1. Ce$_2$Zr$_4$AlSi$_8$Pt$_{12}$ (No. 12): ML-r²SCAN optical dielectric constant (real part, 633 nm) 6.9
2. WAuTi (No. 187): ML-r²SCAN optical dielectric constant (real part, 633 nm) 4.6
3. Ag$_5$Cu$_2$Al$_2$ (No. 2): ML-r²SCAN optical dielectric constant (real part, 633 nm) -12.2
4. Ce$_3$TiV$_2$B$_{10}$C$_6$ (No. 127): ML-r²SCAN optical dielectric constant (real part, 633 nm) 2.8
5. Ca2PdAg3In4 (P-4m2): ML-r²SCAN optical dielectric constant (real part, 633 nm) -15.4
6. CaAg$_2$Rh$_2$ (No. 139): ML-r²SCAN optical dielectric constant (real part, 633 nm) -4.3
7. SrAl10In2Pt6Rh3Au4 (R-3m): ML-r²SCAN optical dielectric constant (real part, 633 nm) -6.0
8. YCuZnSi$_2$ (No. 119): ML-r²SCAN optical dielectric constant (real part, 633 nm) 5.1
9. Ta$_6$Au$_5$Cu (No. 10): ML-r²SCAN optical dielectric constant (real part, 633 nm) -6.1
10. Ti$_3$NiPd$_2$ (No. 65): ML-r²SCAN optical dielectric constant (real part, 633 nm) -3.1
11. Nb$_2$Ga$_3$Cu$_3$Ni$_3$Mo (No. 216): ML-r²SCAN optical dielectric constant (real part, 633 nm) 9.5
12. Sc$_4$Ti$_2$Mo$_9$Rh$_3$ (No. 44): ML-r²SCAN optical dielectric constant (real part, 633 nm) -3.5
13. CsCl-type TmIn: ML-r²SCAN optical dielectric constant (real part, 633 nm) -4.0
14. LaMg$_5$Ag$_2$ (No. 71): ML-r²SCAN optical dielectric constant (real part, 633 nm) -13.7
15. La$_5$Si$_4$ (No. 62): ML-r²SCAN optical dielectric constant (real part, 633 nm) 5.8
16. In8O (I4/mmm): ML-r²SCAN optical dielectric constant (real part, 633 nm) -31.6